* junction between ZnSe and In0.875Ga0.125As, pseudomorphic on GaAs(001): ML-HSE06+SOC (remark: this method failed a lab check) hole barrier from the first layer into the second -1.17 eV
* junction between Hg0.25Mg0.75Te and Hg0.3125Mg0.6875Se0.1875Te0.8125, pseudomorphic on In0.0625Al0.9375Sb(001): ML-HSE06+SOC (remark: this method failed a lab check) hole barrier from the first layer into the second 0.02 eV
* junction between Si0.125Ge0.875 and Si0.375Ge0.625, pseudomorphic on Si0.96875Ge0.03125(001): ML-HSE06+SOC (remark: this method failed a lab check) hole barrier from the first layer into the second 0.26 eV
* Al0.1875Ga0.8125As/GaAs on InP(001): ML-HSE06+SOC (remark: this method failed a lab check) hole barrier from the first layer into the second -0.11 eV
* junction between Al0.1875Ga0.8125As0.375Sb0.625 and In0.75Ga0.25As, pseudomorphic on GaSb(001): ML-HSE06+SOC (remark: this method failed a lab check) hole barrier from the first layer into the second 0.33 eV
* junction between In0.75Al0.25As and MgSe, pseudomorphic on InP(001): ML-HSE06+SOC (remark: this method failed a lab check) hole barrier from the first layer into the second 1.81 eV
* In0.4375Ga0.5625As/Al0.5625Ga0.4375P on AlAs0.75P0.25(001): ML-HSE06+SOC (remark: this method failed a lab check) hole barrier from the first layer into the second 0.87 eV
* junction between Si0.6875Ge0.3125 and GaAs, pseudomorphic on GaAs(110): ML-HSE06+SOC (remark: this method failed a lab check) hole barrier from the first layer into the second 0.14 eV